Learned estimates of DFT results for real and hypothetical materials (not first-principles results).

According to ML-r2SCAN meta-GGA, a single Pd ↔ W site swap in WPd4 [#87] (charge: 0) has an energy to exchange two nearby atoms of 0.75 eV. According to ML-r2SCAN meta-GGA, an isolated Fe impurity in Zn [#139] has a heat of solution from its element of 0.51 eV. According to ML-r2SCAN+rVV10 with HSE06 band edges, Mg(0001) on Sn-ended CaSnO3(010) (orthorhombic perovskite structure) has an electron barrier of 0.34 eV. According to ML-HSE06 hybrid DFT, Ca2BiI [C2/c] has a predicted band gap of 1.57 eV. According to ML-r2SCAN+rVV10, CdCu5Si6P17 [#38] has an energy of formation of -0.19 eV per atom. According to ML-r2SCAN+rVV10, the interface between Al(001) and C54-type TiSi2(001) (remark: this method failed a lab check) has a work of separation of 2.52 J/m². According to ML-HSE06 hybrid DFT, YAl2ScO6 [#146] has a predicted band gap of 6.56 eV. According to ML-r2SCAN meta-GGA, the Re3Lu/ZrO2 interface (remark: a learned potential made the glass) has a unrelaxed work of separation of 3.73 J/m². According to ML-r2SCAN+rVV10, C2H6O6Te2Zn [#9] has a hole mass of 4.5 m_e. At the ML-r2SCAN meta-GGA level, non-crystalline 74La2O3–26Al2O3 (mol%) (remark: a learned potential made the glass) shows a static dielectric constant of 22.2. At the ML-r2SCAN meta-GGA level, TaAuZn2 [#47] shows a resistivity at 300 K of 14.0 μΩ cm. At the ML-r2SCAN meta-GGA level, a ZrPt3 contact to AlN(0001) shows an interface energy of 1.95 J/m². At the ML-r2SCAN+rVV10 with HSE06 band edges level, the Mo3B2(100) (P4/mbm)/BaH2(011) (Pnma) interface (remark: this method failed a lab check) shows an electron barrier of 0.99 eV. At the ML-HSE06 hybrid DFT level, the (10-14) surface of EuCo(LaO3)2 [R-3] (from the bulk band edges) shows an ionization potential of 6.53 eV. At the ML-r2SCAN+U level, Ba2AlWO6 [#139] shows a bulk modulus of 173 GPa. According to ML-HSE06 hybrid DFT, Zn8Ta7O24(NSO3) [#1] has an electronic permittivity of 3.66.